Values estimated by a neural network for possibly hypothetical materials

ML-r2SCAN predicts that MnZn9Ga6Fe2 [P42/m] has a volume of 15.2 Å³ per atom.
ML-r²SCAN+rVV10 predicts that NiTe₂PS [P2₁/c, no. 14] (temp. 300 K) has a median lifetime (heat carriers) of 23.0 ps.
ML-r2SCAN gives Zr₂Ni₆Ge [C2/m, no. 12] a plasmonic quality −ε1/ε2 at 633 nm of 0.21.
ML-r2SCAN predicts that SrNb₂Pt₂ [I4/mmm, no. 139] has a universal anisotropy index of 0.174.